Estimates from a network trained on simulations (not calculations):

According to ML-r²SCAN with HSE06 band edges, Sb(La) in W2LaSbO9 (C2/c, No. 15) (in the growth that favours it most) (remark: further charges may be stable) has a ΔHf (EF = E_VBM + Eg/2) of 0.68 eV.

At the ML-r²SCAN+rVV10 level, Sc2NaPS2(01-12) (P-3m1, No. 164) shows an ionisation energy of 4.64 eV.